Q: What does ML-r²SCAN on a learned potential's paths give for beryllium vacancy diffusion in BeS (#216) (ion charge: 2, path: the easiest)?
A: The migration barrier is 1.70 eV.

Q: What does ML-r²SCAN on a learned potential's paths give for germanium vacancy diffusion in ThTcGe₂ (#62) (path: the easiest)?
A: The migration barrier is 0.96 eV.

Q: What does ML-r²SCAN on a learned potential's paths give for germanium vacancy diffusion in Ag₂In₂GeS₆ (#62) (ion charge: 2, path: the easiest)?
A: The migration barrier is 1.36 eV.

Q: What does ML-r²SCAN on a learned potential's paths give for vanadium vacancy diffusion in V₃Sr (#223) (path: the easiest)?
A: The migration barrier is 0.66 eV.

Task: estimate the ML-r²SCAN on a learned potential's paths result for vanadium vacancy diffusion in PaV₂ (#191) (path: the easiest).
Answer: migration barrier 0.60 eV

Task: estimate the ML-r²SCAN on a learned potential's paths result for migration of the calcium interstitial in CaTiO₃ (#99) (ion charge: 2, path: the easiest).
Answer: migration barrier 0.55 eV

Task: estimate the ML-r²SCAN on a learned potential's paths result for migration of the copper interstitial in SrCuAl (#12) (path: the easiest).
Answer: migration barrier 0.45 eV

Q: What does ML-r²SCAN+rVV10 on a learned potential's paths give for selenium vacancy diffusion in Sb₃Se₄ (#166) (path: the easiest)?
A: The migration barrier is 0.70 eV.

Task: estimate the ML-HSE06 on a learned potential's paths result for Rb migration by the interstitial mechanism in RbCd2InS4 (P-1) (charge: 1, path: the easiest).
Answer: migration barrier 0.37 eV

Task: estimate the ML-r²SCAN on a learned potential's paths result for Ca migration by the vacancy mechanism in Ca3Ni3Ge (Cmcm) (path: the easiest).
Answer: migration barrier 0.43 eV

Task: estimate the ML-r²SCAN on a learned potential's paths result for carbon vacancy diffusion in TiCrMnC (#129) (path: the easiest).
Answer: migration barrier 2.61 eV

Q: What does ML-r²SCAN on a learned potential's paths give for Ta migration by the interstitial mechanism in Hf3Ta3C (Fd-3m) (path: the easiest)?
A: The migration barrier is 0.73 eV.

Q: What does ML-r²SCAN on a learned potential's paths give for silver vacancy diffusion in cubic perovskite AgNbO₃ (ion charge: 2, path: the easiest)?
A: The migration barrier is 1.53 eV.

Task: estimate the ML-r²SCAN on a learned potential's paths result for copper vacancy diffusion in chalcopyrite CuBS₂ (ion charge: 1, path: the easiest).
Answer: migration barrier 0.79 eV

Task: estimate the ML-r²SCAN on a learned potential's paths result for scandium vacancy diffusion in Sc₃V₇C₈ (#166) (path: the easiest).
Answer: migration barrier 3.11 eV

Q: What does ML-r²SCAN on a learned potential's paths give for migration of the lanthanum interstitial in La₂Si₂O₇ (#14) (ion charge: 3, path: the easiest)?
A: The migration barrier is 1.96 eV.

Task: estimate the ML-HSE06 on a learned potential's paths result for fluorine vacancy diffusion in SrF₂ (#136) (ion charge: -1, path: the easiest).
Answer: migration barrier 0.24 eV

Q: What does ML-HSE06 on a learned potential's paths give for oxygen vacancy diffusion in Ba₂Ca₂SiAg₂Ge₃O₁₃ (#2) (ion charge: -2, path: the easiest)?
A: The migration barrier is 0.66 eV.

Task: estimate the ML-r²SCAN on a learned potential's paths result for germanium vacancy diffusion in V₅Ge₃ (#140) (path: the easiest).
Answer: migration barrier 0.79 eV

Q: What does ML-r²SCAN on a learned potential's paths give for potassium vacancy diffusion in K₂Tc₃S₆ (#15) (ion charge: 3, path: the easiest)?
A: The migration barrier is 0.57 eV.

Q: What does ML-r²SCAN on a learned potential's paths give for Pt migration by the interstitial mechanism in VPt3 (I4/mmm) (path: the easiest)?
A: The migration barrier is 0.61 eV.

Q: What does ML-r²SCAN on a learned potential's paths give for germanium vacancy diffusion in InGe (#216) (path: the easiest)?
A: The migration barrier is 0.72 eV.

Task: estimate the ML-HSE06 on a learned potential's paths result for migration of the selenium interstitial in Zn₄TeSe₃ (#215) (path: the easiest).
Answer: migration barrier 0.55 eV

Task: estimate the ML-r²SCAN+rVV10 on a learned potential's paths result for migration of the thallium interstitial in TlHg₅Br₁₁ (#12) (ion charge: 1, path: the easiest).
Answer: migration barrier 0.72 eV

Q: What does ML-r²SCAN+rVV10 on a learned potential's paths give for Ag migration by the vacancy mechanism in SrAgScTe2Se (R3m) (charge: 1, path: the easiest)?
A: The migration barrier is 0.63 eV.

Task: estimate the ML-HSE06 on a learned potential's paths result for Bi migration by the interstitial mechanism in Bi2OS2 (P4/nmm) (charge: 3, path: the easiest).
Answer: migration barrier 0.79 eV

Q: What does ML-r²SCAN on a learned potential's paths give for tungsten vacancy diffusion in AuW₂ (#225) (path: the easiest)?
A: The migration barrier is 2.31 eV.

Task: estimate the ML-HSE06 on a learned potential's paths result for migration of the potassium interstitial in K₂Zn₂AsP (#187) (ion charge: 3, path: the easiest).
Answer: migration barrier 0.29 eV

Q: What does ML-r²SCAN on a learned potential's paths give for cesium vacancy diffusion in CsNa₂P₁₁ (#155) (ion charge: 3, path: the easiest)?
A: The migration barrier is 0.64 eV.

Task: estimate the ML-r²SCAN on a learned potential's paths result for B migration by the interstitial mechanism in MnB (Cmcm) (path: the easiest).
Answer: migration barrier 1.66 eV

Q: What does ML-HSE06 on a learned potential's paths give for migration of the cadmium interstitial in Hg₂Cd₃TeS₄ (#119) (ion charge: 2, path: the easiest)?
A: The migration barrier is 0.35 eV.

Task: estimate the ML-r²SCAN on a learned potential's paths result for strontium vacancy diffusion in SrCoZn₃ (#129) (path: the easiest).
Answer: migration barrier 0.87 eV